Machine-learning estimates, not calculations

Formula & Functional & Remark & Work of separation [J m-2] \\
\hline
I4/mmm Y2BiO2(001) on P63/mmc PtSn(10-10) & surrogate r2SCAN+rVV10 & - & 2.1 \\
cubic ZrOS(100) covered by tetragonal BaTiO3(100) & surrogate r2SCAN+rVV10 & - & 2.17 \\
cubic LaTe(100) covered by hexagonal close-packed Lu(0001) & surrogate r2SCAN+rVV10 & - & 1.49 \\
InSe(0001) [P63/mmc] covered by body-centered cubic Ta(111) & surrogate r2SCAN+rVV10 & this method failed a lab check: work of separation & 2.55 \\